Machine-learning estimates for known or invented materials

Calculations on ZnSe(110) [F-43m] deposited on Cu₂CdSiSe₄(010) [Pmn2₁] with ML-r²SCAN+rVV10 (remark: this method failed a lab check) yield a work of separation (WoS) of 0.38 J m-2. With ML-r²SCAN+rVV10, we obtain for amorphous B51Si37P12 oxide (remark: a learned potential made the glass) a density of 2.09 g/cm^3. With ML-DFT (r2SCAN), we obtain for the Rh(Hf) alloy at 400 K a grain-boundary segregation free energy ΔG_seg of -0.39 eV. With ML-r²SCAN+rVV10, we obtain for Ir(111)/single-layer MoSSe (Se side down) an energy per unit area to separate the interface into unrelaxed slabs of 1.17 J m-2. Calculations on amorphous S39Sc32Al29 oxide with ML-DFT (r2SCAN) (remark: a learned potential made the glass) yield a formation energy E_f of -2.94 eV/atom. Calculations on the (100) surface plane of TlSeS (space group C2) with ML-r²SCAN+rVV10 yield an E_vac − E_VBM of 4.88 eV. With ML-r²SCAN+rVV10, we obtain for Hf(0001)/wolframite-type ZnWO₄(010) (remark: this method failed a lab check) an interfacial cleavage energy of 2.74 J m-2. With ML-hybrid DFT (HSE06), we obtain for K₂Zr(NH₂)₆ (space group R-3c) an optical dielectric constant of 2.85. With ML-DFT (r2SCAN), we obtain for a single V ↔ Rh site swap in VRh (space group Pmma) (charge: 0) an energy cost of swapping two nearby atoms of 1.03 eV. Calculations on NaSr₂TcN₄ (space group P2₁/m) with ML-DFT (r2SCAN) yield a heat of formation of -0.82 eV/atom. With ML-DFT (r2SCAN), we obtain for Ac₄La₂Sc₃Ge₁₂Pt₉ (space group P-4m2) an incompressibility of 111 GPa. With ML-r²SCAN+rVV10, we obtain for BL PdTeO₃ (remark: this method failed a lab check) a reversible work of separation per unit interface area of 0.564 J m-2.